- BaAg6O4 [Pnna]: ML-DFT-r2SCAN m<sub>h</sub>* 2.7 m_e
- cubic radium tantalum molybdenum oxide Ra<sub>2</sub>TaMoO<sub>6</sub> [Fm-3m]: ML-DFT-r2SCAN m<sub>h</sub>* 1.9 m_e